Values estimated by a neural network for materials that may not exist

Crystal  Symmetry  System  Functional  Result
Ca3Zn3Fe4O12  P2_1  -  ML-r2SCAN  r2SCAN-BTE orientationally averaged lattice thermal conductivity at room temperature in the isotopically pure limit 3.22 W/(m·K)
Na6ZnSe4  P6_3mc  T/K = 300  ML-r2SCAN  monoisotopic lattice thermal conductivity 1.04 W/(m·K)
MnSeO4·H2O  C2/c  temperature: 300  ML-r2SCAN  r2SCAN-BTE orientationally averaged lattice thermal conductivity at room temperature in the isotopically pure limit 1.73 W/(m·K)
ZnAlBiTe  R3m  temperature: 300  ML-r²SCAN+rVV10  r2SCAN-BTE orientationally averaged lattice thermal conductivity at room temperature in the isotopically pure limit 12.4 W/(m·K)